Machine-learning estimates, not calculations

1. Fm-3m NdTe(100) on Fd-3m LiGa(110): ML-predicted r2SCAN+rVV10 interface separation energy 0.9 J m-2
2. Pbcn W2C(101) on P4/mmm CuAu(110): ML-predicted r2SCAN+rVV10 interface separation energy 3.6 J m-2
3. HfPdSn (100)/SrS₂ (001) interface: ML-predicted r2SCAN+rVV10 interface separation energy 3 J m-2
4. Fdd2 Sr3P4(110) on Ima2 Sr2In2O5(100): ML-predicted r2SCAN+rVV10 interface separation energy 2.6 J m-2
5. P4/n SrBr2(110) on P-3m1 MgI2(0001): ML-predicted r2SCAN+rVV10 interface separation energy 0.2 J m-2
6. R-3m Bi(0001) on Pm-3m TbZn(111): ML-predicted r2SCAN+rVV10 interface separation energy 2 J m-2
7. K (100)/NaMgF₃ (010) interface: ML-predicted r2SCAN+rVV10 (remark: this method failed a lab check: work of separation) interface separation energy 0.3 J m-2
8. TaAs (103)/TaSi₂ (101̄0) interface: ML-predicted r2SCAN+rVV10 interface separation energy 2.5 J m-2
9. InGaP₂ (112) [zincblende (110)]/MgAl₂O₄ (110) interface: ML-predicted r2SCAN+rVV10 interface separation energy 1.2 J m-2
10. R-3m Y2C(10-14) on I4/mcm Mo5Ge3(110): ML-predicted r2SCAN+rVV10 interface separation energy 2.6 J m-2
11. Ca(001) on HfN(110) (rock salt structure): ML-predicted r2SCAN+rVV10 (remark: this method has passed no lab check, and failed one on pairs that react) work of interfacial separation per unit area 2.5 J m-2
12. Pd₂Si (101̄1)–Y (0001) interface: ML-predicted r2SCAN+rVV10 (remark: this method has passed no lab check, and failed one on pairs that react) work of interfacial separation per unit area 3.3 J m-2
13. TaAs (001)/AlSb (100) interface: ML-predicted r2SCAN+rVV10 (remark: this method failed a lab check: work of separation) interface separation energy 2.8 J m-2
14. Fm-3m Ni(111) on P63/mmc NbSe2(0001): ML-predicted r2SCAN+rVV10 interface separation energy 2 J m-2
15. Zr₅Te₆ (101̄0)/CrGeTe₃ (0001) interface: ML-predicted r2SCAN+rVV10 (remark: this method failed a lab check: work of separation) interface separation energy 0.3 J m-2
16. YN (100)/K₂PdCl₄ (001) interface: ML-predicted r2SCAN+rVV10 interface separation energy 0.5 J m-2